However they are worded, all statements below give machine-learned estimates of the named method's results, not calculations or measurements. Some random noise has been added.

The interface segregation energy (referenced to the dopant inside the semiconductor, negative if the best interface site attracts it) obtained with estimated r2SCAN for the Nb_i defect sitting between the Y2Au (relaxed from COD 2018284) film and the Ge(001) surface (remark: an idealized interface) is -2.03 eV.
With estimated r2SCAN, the interfacial segregation energy for substitutional Mg on the Si site at the plane of contact between TiGa3 and Si(001) (remark: an idealized interface) is -2.5 eV.
Q: What is the estimated HSE06 pair stabilization energy (energy saved by combining two neutral defects into a neutral complex) for Ti at a site normally held by Mo adjacent to Ag occupying one Mo site in MoS2 (P63/mmc)? A: 0.67 eV.
Evaluating the defect binding energy (pair and separate parts all uncharged, positive means bound) for N substituting for O directly beside one Ti atom in an interstitial position in La2O3 (P-3m1) with estimated HSE06 gives about 4.6 eV.
For a system consisting of the nearest-neighbour pair of substitutional Au on the B site and a single Bi atom replacing N in BN (F-43m), the estimated HSE06 pair binding energy (energy of the isolated neutral defects minus that of the neutral pair) is 1.10 eV.
For the Sc interstitial at the interface between Mo8P5 and Si(111) (remark: an idealized interface), estimated r2SCAN gives the interfacial segregation energy (energy at the preferred interface site, taking the semiconductor interior as zero) as -3.4 eV.
The dopant segregation energy (positive if the dopant prefers the semiconductor interior to every interface site) that estimated r2SCAN assigns to the Bi-on-Si substitution at the buried interface of ScCu-covered Si(001) (remark: an idealized interface) is -1.0 eV.
System: an extra Pd atom between lattice sites and the Li-on-Hf substitution side by side in polar orthorhombic HfO2; functional: estimated HSE06; pairing energy (isolated neutral defects minus neutral pair, positive if bound): 7.16 eV.
The estimated HSE06 number for the pair stabilization energy (energy saved by combining two neutral defects into a neutral complex) of substitutional Hf on the Si site as a nearest neighbour of Ta occupying one Ge site in SiGe is about 1.64 eV.
Property: binding energy; system: the Ca monovacancy immediately neighbouring an interstitial Au atom in CaF2 (Fm-3m) (remark: all defects neutral); estimated HSE06 value: about 5.9 eV.
